# Approximate values from a learned model for known or invented materials (not simulated directly)

We ran ML-r2SCAN+rVV10 on a-Ge$_{0.28}$Sb$_{0.27}$Te$_{0.45}$ (remark: a learned potential made the glass) and found that its Young's modulus is 26.8 GPa. When a-SiBYO$_x$N$_y$ (Si:B:Y = 71:21:8, O:N = 68:32) is calculated with ML-r2SCAN+rVV10 (remark: a learned potential made the glass), the Young's modulus is 101 GPa. We ran ML-r2SCAN+rVV10 on a-Al$_{0.39}$Sb$_{0.1}$Se$_{0.51}$ (remark: a learned potential made the glass) and found that its Young's modulus is 41.8 GPa. When amorphous Ti44Ta32Al24 oxide is calculated with ML-r2SCAN+rVV10 (remark: a learned potential made the glass), the Young's modulus is 112 GPa. We ran ML-r2SCAN+rVV10 on a-Sn$_{0.78}$Al$_{0.18}$In$_{0.04}$O$_{1.89}$ (remark: a learned potential made the glass) and found that its Young's modulus is 136 GPa. When a-Ta$_{0.66}$Bi$_{0.34}$O$_{2.16}$ is calculated with ML-r2SCAN+rVV10 (remark: a learned potential made the glass), the Young's modulus is 74 GPa. When Ni$_{0.38}$Co$_{0.35}$B$_{0.09}$P$_{0.18}$ amorphous alloy is calculated with ML-r2SCAN (remark: a learned potential made the glass; the modulus is about 15% above a fully relaxed glass's), the Young's modulus is 142 GPa. We ran ML-r2SCAN+rVV10 on a-AlSiO$_x$N$_y$ (Al:Si = 57:43, O:N = 42:58) (remark: a learned potential made the glass) and found that its Young's modulus is 198 GPa.